ML estimates (not simulated directly)

Formula; Space group; Case; Theory; Remark; Result
hexagonal MgB₂(0001) contact to orthorhombic GdGaO₃(001); -; -; ML-r2SCAN+rVV10 with HSE06 band edges; "this method failed a lab check; 4f levels left out"; n-type Schottky barrier height 2.25 eV
Sc₃SeMn₃; P4/mmm; -; ML-HSE06 hybrid DFT; -; estimated bandgap 0.00 eV
Ag₃Na₃Sb₂; R3̄m; -; ML-r2SCAN meta-GGA; -; clamped-ion permittivity ε_∞ computed with the r2SCAN functional 13.6
CdAg₂GeTe₄; I4̄; neutral missing silver atom, Ag-rich; ML-r2SCAN+rVV10; -; ΔE_f 0.30 eV
Mg2HgTe3; Cc; -; ML-r2SCAN and r2SCAN+rVV10; -; electronic contribution to the dielectric constant 6.61
CuPbOTe(210); P4/nmm; -; ML-r2SCAN meta-GGA; -; vacuum work function 4.55 eV
MgCdGe2As4; I-4; In on Cd's site; ML-DD-RSH-CAM; further charges may be stable; transition level ε(+1/0) measured from the VBM 1.20 eV
NiCo₈Si₄B₂; I4̄2m; -; ML-r2SCAN meta-GGA; -; compression modulus 237 GPa